Estimated by a model fitted to DFT

We ran ML-estimated r²SCAN+rVV10 on Pmmn CuTe(001) on I4/mmm La2BiO2(101) and found that its ideal work of separation (W_sep) is 0.72 J/m^2. We ran ML-estimated r²SCAN+rVV10 on Fddd TiSi2(111) on Immm Li2PdO2(001) (remark: this method failed a lab check: work of separation) and found that its ideal work of separation (W_sep) is 1.09 J/m^2. We ran ML-estimated r²SCAN+rVV10 on an YB₁₂ (110) [Fm-3m]/HfSi₂ (010) [Cmcm] stack and found that its ideal work of separation (W_sep) is 3.52 J/m^2. When a ZnAl₂S₄ (111) [Fd-3m]/Ca₂GeO₄ (101) [Pnma] stack is calculated with ML-estimated r²SCAN+rVV10, the ideal work of separation (W_sep) is 1.95 J/m^2. We ran ML-estimated r²SCAN+rVV10 on a NbP (101) [I4₁md]/Ba₃SnO (111) [Pm-3m] stack and found that its ideal work of separation (W_sep) is 2.16 J/m^2. When Pm-3m HoRh(100) on Im-3m K(100) is calculated with ML-estimated r²SCAN+rVV10, the ideal work of separation (W_sep) is 1.2 J/m^2. We ran ML-estimated r²SCAN+rVV10 on a RuO₂ (100) [P4₂/mnm]/Ti₂GaN (10-10) [P6₃/mmc] stack and found that its ideal work of separation (W_sep) is 2.87 J/m^2. When Fmmm Cs2P3(111) on Fm-3m BaS(100) is calculated with ML-estimated r²SCAN+rVV10, the ideal work of separation (W_sep) is 0.27 J/m^2. We ran ML-estimated r²SCAN+rVV10 on Ni(001) on B-ended TaB2(0001) (aluminium diboride structure) (remark: this method has passed no lab check, and failed one on pairs that react) and found that its separation work is 4.69 J/m^2. When a Sb₂Te (0001) [P-3m1]/NbAs (103) [I4₁md] stack is calculated with ML-estimated r²SCAN+rVV10, the ideal work of separation (W_sep) is 0.87 J/m^2. When Be(0001) on TaSi2(11−21) (C40 structure) is calculated with ML-estimated r²SCAN+rVV10 (remark: this method has passed no lab check, and failed one on pairs that react), the separation work is 2.71 J/m^2. When Pm-3m ThTe(110) on Pm-3m BaMoO3(100) is calculated with ML-estimated r²SCAN+rVV10, the ideal work of separation (W_sep) is 2.28 J/m^2. We ran ML-estimated r²SCAN+rVV10 on an Ag₃AsS₄ (010) [Pmn2₁]/Th₃N₄ (0001) [R-3m] stack and found that its ideal work of separation (W_sep) is 1 J/m^2. We ran ML-estimated r²SCAN+rVV10 on a NbIr (101) [P4/mmm]/BaNbO₃ (111) [Pm-3m] stack and found that its ideal work of separation (W_sep) is 3.54 J/m^2. We ran ML-estimated r²SCAN+rVV10 on a Sc₂C (01-11) [P-3m1]/GdNbO₄ (110) [C2/c] stack (remark: this method failed a lab check: work of separation) and found that its ideal work of separation (W_sep) is 1.85 J/m^2. When an Ir (100) [Fm-3m]/K₃Bi (10-10) [P6₃/mmc] stack is calculated with ML-estimated r²SCAN+rVV10 (remark: this method failed a lab check: work of separation), the ideal work of separation (W_sep) is 1.73 J/m^2. We ran ML-estimated r²SCAN+rVV10 on P63/mmc V2GaC(0001) on Pm-3m LaSn3(111) and found that its ideal work of separation (W_sep) is 3.19 J/m^2. When Fm-3m ThSe(100) on P-3m1 Co2AlSi2(01-11) is calculated with ML-estimated r²SCAN+rVV10, the ideal work of separation (W_sep) is 2.09 J/m^2. When a ThNiSn (110) [F-43m]/CaO (100) [Fm-3m] stack is calculated with ML-estimated r²SCAN+rVV10, the ideal work of separation (W_sep) is 1.08 J/m^2. When a Co₂AlSi₂ (11-20) [P-3m1]/Mo₂C (010) [Pbcn] stack is calculated with ML-estimated r²SCAN+rVV10, the ideal work of separation (W_sep) is 3.85 J/m^2. We ran ML-estimated r²SCAN+rVV10 on a SrZn₂As₂ (0001) [P-3m1]/V₂MoO₈ (010) [Cmm2] stack and found that its ideal work of separation (W_sep) is 1.08 J/m^2. We ran ML-estimated r²SCAN+rVV10 on I-42d ZnSiAs2(100) on Fd-3m Ge(100) and found that its ideal work of separation (W_sep) is 1.34 J/m^2. We ran ML-estimated r²SCAN+rVV10 on an Al (100) [Fm-3m]/PtGe₂ (010) [Pnnm] stack and found that its ideal work of separation (W_sep) is 2.28 J/m^2. When an AlTi₄N₃ (0001) [P6₃/mmc]/Bi₂O₃ (010) [P2₁/c] stack is calculated with ML-estimated r²SCAN+rVV10 (remark: this method failed a lab check: work of separation), the ideal work of separation (W_sep) is 2.15 J/m^2.